Estimated by a model fitted to DFT

Calculations on Y migration by the interstitial mechanism in SiC (F-43m) (3C, charge +1) with surrogate DFT (r2SCAN) yield a migration barrier of 1.93 eV.

With ML-estimated hybrid DFT (HSE06), we obtain for As on O's site next to W on Hf's site in monoclinic HfO2 (P21/c) a binding energy (positive if they attract) (As_O(-1) + W_Hf(+2) → As_O–W_Hf(+1)) of 1.77 eV.

Calculations on diffusion of interstitial Mn in tetragonal zirconium dioxide (q = 0) with ML-DFT (r2SCAN) yield a migration barrier of 1.62 eV.